amorphous 65.6WO₃–31.8CaO–2.6P₂O₅ (mol%); ML-r2SCAN+rVV10 (remark: a learned potential made the glass); formation energy: -2.58 eV/atom
amorphous Ge54Zr46 oxide; ML-r2SCAN+rVV10 (remark: a learned potential made the glass); formation energy: -2.60 eV/atom
a-Ti₇₇O₉W₁₄; ML-DFT (r2SCAN) (remark: a learned potential made the glass); formation energy: -0.28 eV/atom
a-Zr₀.₆₅Y₀.₃₅O₀.₇₁₃N₀.₇₄₂; ML-r2SCAN+rVV10 (remark: a learned potential made the glass); formation energy: -2.66 eV/atom